# Approximate values from a learned model for real and hypothetical materials (not first-principles results)

ML-r2SCAN+rVV10 predicts that Pb(111) on SrMoO4(001) (scheelite structure) (remark: this method failed a lab check) has a work of adhesion (capped at twice the metal surface energy) of 0.33 J/m^2.